Estimates for ideal, clean interfaces

We ran ML-predicted r2SCAN+rVV10 on BaF2 (110) covered by BaPdS2 (110) and found that its W_sep is 0.6 J m⁻².
We ran ML-predicted r2SCAN+rVV10 on ScSe (100) covered by CoPt (100) and found that its W_sep is 2.6 J m⁻².
We ran ML-predicted r2SCAN+rVV10 on DyH2 (111) covered by MoP2 (021) and found that its W_sep is 2.1 J m⁻².
When AlP (110) covered by Ir (110) is calculated with ML-predicted r2SCAN+rVV10 (remark: this method failed a lab check: work of separation), the W_sep is 4 J m⁻².